Learned estimates of DFT results for materials that may not exist (not simulated directly)

ZnCu₂MgRa₂O₆ in P4/mmm by ML-r2SCAN shifted to the HSE06 gap => n_c(589 nm) 2.02
Mo₂MnO₅ in Cmcm by ML-r2SCAN+U shifted to the HSE06 gap => n_c(589 nm) 2.43
Sn₄Ti₃MgF₂₄ in P3̄1c by ML-r2SCAN shifted to the HSE06 gap => n_c(589 nm) 1.67
Ta₂K₄O₇ in P6₃/mmc by ML-r2SCAN shifted to the HSE06 gap => n_c(589 nm) 1.72
Ca3SiTe4 in Pnma by ML-r2SCAN shifted to the HSE06 gap => n_c(589 nm) 3.30
ReAcCs₂N₄ in Pmn2₁ by ML-r2SCAN shifted to the HSE06 gap => n_c(589 nm) 2.30
Si₃As₂S₃ in P1̄ by ML-r2SCAN shifted to the HSE06 gap + spin-orbit coupling => n_c(589 nm) 2.70
scandium sesquisulfide in R3̄ by ML-r2SCAN+rVV10 shifted to the HSE06 gap => n_c(589 nm) 2.78
Al₄CaZnO₈ in Imm2 by ML-r2SCAN shifted to the HSE06 gap => n_c(589 nm) 1.68
PbTe2Cl6 in P-31m by ML-r2SCAN shifted to the HSE06 gap + spin-orbit coupling => n_c(589 nm) 2.83
CuSr₆Sb₃F₅ in Cmcm by ML-r2SCAN shifted to the HSE06 gap => n_c(589 nm) 2.68
RuRb₂Cl₄F₂ in C2/m by ML-r2SCAN+rVV10 shifted to the HSE06 gap => n_c(589 nm) 1.86
BiK₃Br₆ in P4₂/m by ML-r2SCAN+rVV10 shifted to the HSE06 gap => n_c(589 nm) 2.01
InCoKF₆ in P3̄1c by ML-r2SCAN+U shifted to the HSE06 gap => n_c(589 nm) 1.41
P₄O₃S₆ in P2₁/m by ML-r2SCAN shifted to the HSE06 gap => n_c(589 nm) 2.10
Na₆P₃B in R3̄ by ML-r2SCAN+rVV10 shifted to the HSE06 gap => n_c(589 nm) 2.82
OsMn₃TiO₇ in P2₁/c by ML-r2SCAN+U shifted to the HSE06 gap => n_c(589 nm) 2.81
PuMnTlCl₆ in P3̄1c by ML-r2SCAN+U+rVV10 shifted to the HSE06 gap => n_c(589 nm) 1.77
HgRb₂SiS₄ in I4̄ by ML-r2SCAN+rVV10 shifted to the HSE06 gap => n_c(589 nm) 2.16
ZnRb₄Si₂O₇ in P1̄ by ML-r2SCAN shifted to the HSE06 gap => n_c(589 nm) 1.61
germanium(II) fluoride in P2₁2₁2₁ by ML-r2SCAN shifted to the HSE06 gap => n_c(589 nm) 1.78
HgBi2Br6 in C2/m by ML-r2SCAN+rVV10 shifted to the HSE06 gap => n_c(589 nm) 2.47
ScSbSe₃ in Pnma by ML-r2SCAN shifted to the HSE06 gap => n_c(589 nm) 3.78
AuLa₃GeSe₇ in P6₃ by ML-r2SCAN+rVV10 shifted to the HSE06 gap => n_c(589 nm) 3.10
Cu₂SiTeSe₂ in Imm2 by ML-r2SCAN+rVV10 shifted to the HSE06 gap => n_c(589 nm) 3.45
VCa₂O₄ in Pna2₁ by ML-r2SCAN+U shifted to the HSE06 gap => n_c(589 nm) 1.99
ZnTi₂C₃O₁₂ in P2₁ by ML-r2SCAN+U shifted to the HSE06 gap => n_c(589 nm) 1.88
CdK₂At₂Br₂Cl₄ in R3̄c by ML-r2SCAN shifted to the HSE06 gap => n_c(589 nm) 2.55
NaH₄F in Immm by ML-r2SCAN+rVV10 shifted to the HSE06 gap => n_c(589 nm) 1.41
Cu₂InHo₃Si₂Se₁₁ in P6₃ by ML-r2SCAN shifted to the HSE06 gap => n_c(589 nm) 3.02
magnesium orthostannate in Imma by ML-r2SCAN+U shifted to the HSE06 gap => n_c(589 nm) 1.80
In₂CdSiN₄ in I4̄2m by ML-r2SCAN+rVV10 shifted to the HSE06 gap => n_c(589 nm) 2.52